These calculated values have been blurred a little, so none is exact

HfO2 [Pca21], complex of a vacancy left by a missing O atom and substitutional Sr on the Hf site at nearest-neighbour separation by approximate HSE06 (remark: the host may rearrange around Sr_Hf–v_O(+2)) -> thermodynamic charge transition level (+2/0) from the valence band 0.28 eV